Task: estimate the ML-HSE06 result for the (11-1) surface of KCrF₄·H₂O [C2/c] (from the bulk band edges).
Answer: IP 7.18 eV